Crystal; Space group; Case; Functional; IP [eV]
ScZrF7 (scandium zirconium fluoride); P21; (011)-oriented surface, from the bulk band edges; ML-HSE06; 12.06
Ni3(AsO4)2; P-1; (001) surface, from the bulk band edges; ML-r²SCAN; 6.62
InFe3SeO4F10(301) surface; P-1; from the bulk band edges; ML-HSE06; 10.07
C15H15FN4O2S2(110) surface; P-1; from the bulk band edges; ML-HSE06; 6.00
CsNbO3 (cesium niobium oxide); P4mm; (111)-oriented surface, from the bulk band edges; ML-HSE06; 6.02
Tutton salt Tl2Zn(SeO4)2·6H2O(100) surface; -; from the bulk band edges; ML-HSE06; 7.54
AsOS3(011) surface; P21/c; from the bulk band edges; ML-HSE06; 6.50
Ra2Y2O5 (radium yttrium oxide); C2/m; (100)-oriented surface, from the bulk band edges; ML-r²SCAN; 3.14